Sr6Ca2YO9 (P-31m, #162) | ML-r2SCAN+rVV10 | estimated band-gap energy 0.00 eV
UFe4Al8 (I4/mmm, #139), (100) facet | ML-RPBE | DFT (RPBE) adsorption energy for O* -1.67 eV
NaNdTi2O6 (Pmc21, #26), point defect H_i | an ML model of the study of a defect (r2SCAN, against HSE06's band edges) (remark: further charges may be stable) | formation energy of the defect with the Fermi level at mid-gap, under growth conditions that favour it 0.22 eV
PtGe on Ga2AsP(110) | ML-DFT (r2SCAN) | specific interface energy γi 0.72 J m⁻²
Mo2B on AlAs(001) | ML-r2SCAN with HSE06 band edges (remark: this method failed a lab check) | Schottky barrier height for electrons 0.88 eV
TeSiO5 (Pnma), neutral O vacancy, O-rich | ML-DFT (r2SCAN) | formation enthalpy 2.13 eV
KPrO2(10-14) [R-3m]/InP(110) [F-43m] interface | ML-r2SCAN+rVV10 with HSE06 band edges (remark: 4f levels left out) | valence band offset of KPrO2 with respect to InP -1.29 eV
ErCo4Cd (F-43m, #216) | ML-DFT (r2SCAN) (remark: 4f levels left out) | estimated band-gap energy 0.00 eV